Learned estimates of DFT results for materials that may not exist (not calculations)

When the (111) surface of Ca2Pt8P in Amm2 is calculated with ML-r²SCAN, the adsorption energy of CO by r2SCAN is -2.2 eV.